Estimated by a model fitted to DFT

1. tetragonal V<sub>3</sub>B<sub>2</sub>(100)/delafossite CuCrO<sub>2</sub>(11-20) interface: surrogate r²SCAN+rVV10 (remark: this method failed a lab check: work of separation) work of separation 3.24 J/m²